Sb4TeS5 in Pmn21 by ML-r²SCAN => effective mass of electrons 0.5 mₑ
WMoC in P31m, (11-22) surface by ML-r²SCAN => vacuum work function 4.2 eV